Machine-learning estimates, not calculations

crystal & symmetry & case & method & remark & result \\
\hline
HfSiO4 & I41/amd & substitutional P on the O site immediately neighbouring N on the O sublattice & surrogate HSE06 & shallow levels aren't counted & +2/+1 charge-state transition energy above the VBM 2.74 eV \\
α-Al2O3 & - & one Cl atom in an interstitial position in the first coordination shell of Cu at an interstitial site & ML-estimated HSE06 & shallow levels aren't counted & transition level for +1/0 relative to the VBM 4.13 eV \\
monoclinic HfO2 & P21/c & single Ta atom replacing Hf and Ti occupying one Hf site on neighbouring sites & ML-estimated HSE06 & shallow levels aren't counted & position of the -1/-2 level above the VBM 5.28 eV \\
3C-SiC & - & nearest-neighbor pair of germanium at a silicon site and substitutional beryllium on the silicon sublattice & ML-predicted HSE06 & shallow levels aren't counted & energy of the -1/-2 transition above the valence band top 1.29 eV \\
rutile TiO2 & P42/mnm & interstitial Ni next to interstitial vanadium (V, which isn't a vacancy) & ML-DFT-HSE06 & shallow levels aren't counted & E(4+/3+) - E_VBM 1.84 eV \\
wurtzite AlN & - & substitutional Zn on the Al site immediately neighbouring the C_N substitutional defect & ML-predicted HSE06 & shallow levels aren't counted & location of ε(+2/0) above the valence band edge 1.11 eV \\
hexagonal BN & - & Be on B's site next to interstitial Cu & ML-HSE06 & shallow levels aren't counted & thermodynamic charge transition level (+1/0) from the valence band 1.86 eV \\
B1 MgO & - & Sb at a site normally held by Mg adjacent to Sc at a site normally held by Mg & surrogate HSE06 & shallow levels aren't counted & ε(-1/-2) referenced to the valence band edge 6.38 eV \\
cuprite Cu2O & - & nearest-neighbor pair of a chlorine atom occupying an oxygen site and calcium in place of one copper atom & surrogate HSE06 & shallow levels aren't counted & transition level above valence band (+2/0) 0.7 eV \\
rutile GeO2 & - & Al_Ge-C_O pair & estimated HSE06 & shallow levels aren't counted & E(+3/+1) − E_VBM 1.91 eV \\
sphalerite (ZnS) & - & substitutional I on the S site adjacent to O on the S sublattice & estimated HSE06 & shallow levels aren't counted & thermodynamic charge transition level (+1/-1) from the valence band 3.15 eV \\
bixbyite In2O3 & - & Ca in place of one In atom paired with a Ca atom occupying an In site & ML-HSE06 & shallow levels aren't counted & transition level above valence band (0/-1) 1.18 eV \\
zinc-blende ZnSe & - & Sn on the Zn site next to Ti on the Zn site & ML-estimated HSE06 & shallow levels aren't counted & E(+3/+2) − E_VBM 0.83 eV \\
wurtzite ZnO & - & N on O's site next to Sc on Zn's site & estimated HSE06 & shallow levels aren't counted & +1/0 level, VBM-referenced 0.7 eV \\
HfZrO4 & Pc & potassium substituting for zirconium paired with tungsten in place of one hafnium atom, an ordered alloy & ML-predicted HSE06 & shallow levels aren't counted & transition level above valence band (-5/-6) 5.4 eV \\
rutile SnO2 & - & Ti_Sn-Cr_i pair & surrogate HSE06 & shallow levels aren't counted & energy of the +3/+2 transition above the valence band top 1.48 eV \\